Estimated by a model fitted to DFT

α-aluminum(III) oxide in R-3c, defect pair of a Ca-on-Al substitution and a Sc-on-Al substitution by ML-estimated HSE06 -> complex binding energy for E_F at the CBM (isolated defects minus complex) -0.13 eV
hafnium(IV) silicate in I41/amd, defect pair of a C-on-Hf substitution and a P-on-O substitution by ML-HSE06 -> complex binding energy for E_F at midgap (isolated defects minus complex) 2.83 eV